Values estimated by a neural network (not calculations)

[ML-DFT (r2SCAN)] Zr5Pb3 on BAs(001): interface energy per unit area = 0.06 J/m2
[ML-DFT (r2SCAN)] Sc5Sn3/GaAs(001) Schottky contact: interface energy per unit area = -0.70 J/m2